Calculated results with some random noise added

At the approximate HSE06 level, Ta on Hf's site next to Y on Hf's site in HfO2 [Pca21] (remark: some electrons of Ta_Hf–Y_Hf(-4) may be the host's own; some electrons of Ta_Hf–Y_Hf(-5) may be the host's own; Ta_Hf–Y_Hf(-5) may not be converged) shows a (-4/-5) defect level above the top of the valence band of 5.66 eV.